Surrogate-model predictions

| Formula | Method | Separation work [J/m^2] |
|---|---|---|
| NbPd3(001) with a Mo2N(001) overlayer | ML-predicted r²SCAN+rVV10 | 4.3 |
| SrZnO2(001) with a Cs2O(10-14) overlayer | ML-predicted r²SCAN+rVV10 | 0.8 |